ML-r²SCAN predicts that crystalline Ti on ZrO2, with 2 interfacial O atoms per nm² (remark: a learned potential made the glass; this method failed a lab check) has an effective metal work function of 3.52 eV. ML-r2SCAN+U gives orthorhombic Na2NiO3 (space group Fddd, orthorhombic) (absolute temperature 300 K) a lattice contribution to thermal conductivity in the isotopically pure limit of 13.6 W m-1 K-1. ML-r2SCAN with HSE06's shift gives amorphous (In2O3)0.681(SiO2)0.252(GeO2)0.067 (remark: a learned potential made the glass; this method failed a lab check) an estimated band gap energy by the Tauc method of 2.48 eV. ML-r2SCAN+rVV10 predicts that Au(001) on ZrSi(210) (FeB structure) (remark: this method failed a lab check) has a separation work of 2.78 J/m2.